a film of P-3m1 SnSe₂(0001) on P-42₁m BaTe₃(101), coincidence cell 2 was studied in ML-r2SCAN+rVV10 with HSE06 band edges, where its hole barrier from SnSe₂ into BaTe₃ equals -0.7 eV.
Within ML-r2SCAN+rVV10, the (10-14) surface of Sr2Se in R-3m is found to have a specific surface energy of 0.4 J/m².
Within ML-r2SCAN+rVV10, Fm-3m Cu(100) on F-43m InAs(110) (remark: this method failed a lab check) is found to have an ideal work of separation (W_sep) of 1.6 J/m².
The gallium vacancy in GaInS₃ in P2₁/m (growth conditions giving the lowest defect formation energy) was studied in ML-r2SCAN+rVV10 with HSE06 band edges (remark: further charges may be stable), where its defect formation energy E^f for a mid-gap Fermi level equals 1.6 eV.
Within ML-DFT-HSE06, MgSc2SiO6 in P21/c is found to have a clamped-ion dielectric permittivity ε(∞) of 3.8.
Within ML-r2SCAN+rVV10, the Cs₆Na₂O₉Se₃Sn₄(1 3 -3) surface in C2/c is found to have an ionization potential of 3.8 eV.
the Ta₃B₄/H-terminated diamond(111) contact was studied in ML-r2SCAN with HSE06 band edges (remark: this method failed a lab check), where its n-type barrier height equals 4.8 eV.
Interstitial F in BaW2F10 in C2/c was studied in ML-r2SCAN+rVV10 with HSE06 band edges (remark: further charges may be stable), where its ε(1−/0) − Ev equals 1.4 eV.
Within ML-r2SCAN with HSE06 band edges, the aluminum vacancy in Ac₂Al₄O₉ in Pbam (growth conditions giving the lowest defect formation energy) (remark: further charges may be stable) is found to have a defect formation energy E^f for a mid-gap Fermi level of 2.7 eV.
Within ML-r2SCAN+rVV10, Pm-3m KHgF₃(100) with a Cmcm Pd₃Te₂(021) overlayer (remark: this method failed a lab check) is found to have an ideal work of separation (W_sep) of 1.1 J/m².
Within ML-DFT-r2SCAN, Ag₂Mg₉Sr in I4₁/amd is found to have a formation energy of -0.1 eV/atom.
LiMo₂O₆Ta in R3 was studied in ML-r2SCAN+U, where its mh equals 8 mₑ.